Properties predicted by machine learning for possibly hypothetical materials (not calculations):

| Formula | Space group | Functional | Reflectance (650 nm) [%] |
|---|---|---|---|
| Al4 Ca3 Ga3 Sr1 Y2 Zn1 | R-3m, #166 | ML-r²SCAN | 56.4 |
| NbV6W2 | P-3m1 | ML-r²SCAN | 58.7 |
| In6 Si1 Ti5 | P3m1, #156 | ML-r²SCAN | 51.0 |
| Ga1 Sr3 Zn3 | Cmcm, #63 | ML-r²SCAN | 64.5 |
| Ba1 Cu2 Sb1 Zn1 | I-4m2, #119 | ML-r²SCAN | 54.4 |
| Ag2 Si2 Yb1 | I4/mmm, #139 | ML-r²SCAN | 44.7 |
| La3Ge11 | Immm | ML-r²SCAN | 64.9 |
| YGa2Ir28Au | Aem2 | ML-r²SCAN | 69.0 |
| Cu2 Mg6 Pt1 | Immm, #71 | ML-r²SCAN | 80.8 |
| Ag3 La2 Pd1 V4 | P-4m2, #115 | ML-r²SCAN | 55.9 |
| Ag1 Hf5 Hg2 | P4_2/mcm, #132 | ML-r²SCAN | 54.3 |
| Ca1 Cu4 Si1 Sn1 Sr1 | Cm, #8 | ML-r²SCAN | 53.5 |
| Mg1 Pt5 Zn2 | I4/mmm, #139 | ML-r²SCAN | 62.0 |
| NbMn2Ru | P4/mmm | ML-r²SCAN | 57.9 |
| Co4 Sc3 Zn1 | R-3m, #166 | ML-r²SCAN | 52.3 |
| bilayer manganite Sr2LaMn2O7 | - | ML-r²SCAN+U | 13.2 |